# ML estimates

With ML-r²SCAN+rVV10, we obtain for K2CaNpSe4 (space group R-3m) a distance to the next conduction band of its spin of 0.01 eV.

With ML-r2SCAN, we obtain for CsNd2RuO6 (space group P21/c) a distance to the next conduction band of its spin of 0.01 eV.

Calculations on RbCeZnTe₃ (space group No. 63) with ML-r²SCAN+rVV10 yield a distance to the next conduction band of its spin of 0.01 eV.

With ML-r2SCAN, we obtain for Mn₅CrSe₆ (space group No. 12) a distance to the next conduction band of its spin of 0.29 eV.

Calculations on Sr₄NiO₅ (space group No. 47) with ML-r²SCAN+U yield a distance to the next conduction band of its spin of 0.48 eV.

With ML-r2SCAN, we obtain for EuEr2S4 (space group Pnma) a distance to the next conduction band of its spin of 0.16 eV.

Calculations on Na2NiHfO4 (space group Cc) with ML-r²SCAN+U yield a distance to the next conduction band of its spin of 0.06 eV.

Calculations on Li3NpPu2S6 (space group C2/m) with ML-r2SCAN yield a distance to the next conduction band of its spin of 0.02 eV.